Estimated by a model fitted to DFT

{"compound": "4H-CSi", "system": "V_C-Co_i", "method": "estimated DFT-HSE06", "pair binding energy for (V_C-Co_i)⁺² formed from V_C⁺¹ + Co_i⁺¹ (isolated defects minus complex) [eV]": 1.33}
{"compound": "alpha-quartz SiO2", "space_group": "P3221", "system": "Al on Si's site next to interstitial C", "method": "ML-predicted DFT-HSE06", "pair binding energy for neutral pair from neutral constituents (isolated defects minus complex) [eV]": 3.78}
{"compound": "wurtzite BeO", "space_group": "P63mc, no. 186", "system": "vacancy-mediated sodium diffusion on the beryllium sublattice, q = -3", "method": "ML-predicted DFT-HSE06", "migration barrier [eV]": 2.51}
{"compound": "Cu2O", "space_group": "Pn-3m, no. 224", "system": "F_O-V_Cu", "method": "surrogate DFT-HSE06", "pair binding energy for (F_O-V_Cu)⁰ formed from F_O⁺¹ + V_Cu⁻¹ (isolated defects minus complex) [eV]": 1.35}